Estimated by a model fitted to DFT

We ran ML-estimated r2SCAN+rVV10 on Ag(001)/rock salt-type NaCl(001) (remark: this method failed a lab check: a work of adhesion's change between two substrates) and found that its interfacial cleavage energy is 0.4 J/m².
We ran ML-estimated r2SCAN+rVV10 on a P-3m1 Ta2C(0001)/Fd-3m YIr2(111) junction and found that its work of separation (WoS) is 4.6 J/m².
We ran ML-estimated r2SCAN+rVV10 on a Cmcm ZrSi2(001)/I4/mmm NbGa3(112) junction and found that its work of separation (WoS) is 2.5 J/m².
We ran ML-estimated r2SCAN+rVV10 on RuAl(110)/rock salt-type HfN(110) (remark: this method has passed no lab check, and failed one on pairs that react) and found that its interfacial cleavage energy is 3.7 J/m².